# Machine-learning estimates for real and hypothetical materials

Q: What does ML-r2SCAN meta-GGA give for trigonal Fe6 Nb1 Sc3 Si2 (P3m1)?
A: The cohesive energy is 5.03 eV/atom.

Q: What does ML-r2SCAN+rVV10 give for monoclinic Br12 Na3 Rb1 Sn2 (P2_1/c)?
A: The cohesive energy is 2.85 eV/atom.

Task: estimate the ML-r2SCAN meta-GGA result for monoclinic In1 Pd3 Sr3 (C2/m).
Answer: cohesive energy 3.49 eV/atom

Q: What does ML-r2SCAN meta-GGA give for orthorhombic Al1 La2 Mn1 Se5 (Cmc2_1)?
A: The cohesive energy is 4.68 eV/atom.

Q: What does ML-r2SCAN meta-GGA give for orthorhombic Hf3 P2 Se1 Si3 Zr3 (Cmcm)?
A: The cohesive energy is 6.17 eV/atom.

Q: What does ML-r2SCAN+rVV10 give for Ag3LiTe2 (P-4m2)?
A: The cohesive energy is 2.95 eV/atom.

Q: What does ML-r2SCAN+rVV10 give for triclinic C7H5Br2BiO (P-1)?
A: The cohesive energy is 4.85 eV/atom.

Task: estimate the ML-r2SCAN meta-GGA result for orthorhombic Al1 Au2 Ti1 (Pmmn).
Answer: cohesive energy 4.23 eV/atom

Task: estimate the ML-r2SCAN+rVV10 result for Se10H12CoBr6O6 (C2/c).
Answer: cohesive energy 2.99 eV/atom

Q: What does ML-r2SCAN meta-GGA give for rhombohedral F6 Sn1 Zn1 (R-3)?
A: The cohesive energy is 3.90 eV/atom.

Task: estimate the ML-r2SCAN meta-GGA result for monoclinic Ag1 La4 Pt1 Sn8 (Pm).
Answer: cohesive energy 4.31 eV/atom

Q: What does ML-r2SCAN meta-GGA give for Mg4ZnAg16Pd3 (P1)?
A: The cohesive energy is 2.92 eV/atom.